formula; space group; case; method; remark; result
Pd3W3Ti; P-6m2; -; ML-r2SCAN, quasi-harmonic to first order; -; direction-averaged linear expansion coefficient αL(300 K) computed with the r2SCAN functional 7.7 10⁻⁶/K
bismuth scandate (BiScO3); Pnma; neutral V_Sc, Sc-rich; ML-r2SCAN; -; formation energy 11.75 eV
monolayer WSi2N4 on Cu(100); -; -; ML-r2SCAN+rVV10 with HSE06 band edges; this method failed a lab check; Schottky barrier Φn 0.69 eV
Tc2Ga4Hf21C26; R-3m; -; ML-PBEsol; -; shear modulus μ 178 GPa
a-Nb0.9Al0.1O2.4/GaN insulator-semiconductor interface; -; -; ML-r2SCAN with hybrid band edges; "a learned potential made the glass; this method failed a lab check"; electron barrier height 0.83 eV
Sn2Li2SrNa2Cl10; Fmm2; -; ML-r2SCAN; -; estimated bandgap energy 2.89 eV
basic copper iodate (Cu(IO3)(OH)); Pnma; -; ML-r2SCAN+rVV10; -; estimated bandgap energy 1.43 eV
Au3Sc8PS3; R-3m; -; ML-r2SCAN; -; Drude plasma energy ħΩ_p 2.41 eV
Mn; Fm-3m; dilute Cr solute; ML-r2SCAN; -; solution energy referenced to the solute's elemental chemical potential -0.09 eV
Hf18.9La7.1Lu6.4Si3.2O64.4 glass; -; -; ML-r2SCAN+rVV10; a learned potential made the glass; dens. 8.12 g/cm^3
Ti17Ge16.3O66.7 glass; -; -; an ML model of a learned potential; -; dens. 3.78 g/cm^3
Mo2WTe6; P3m1; -; ML-HSE06; -; estimated bandgap energy 1.23 eV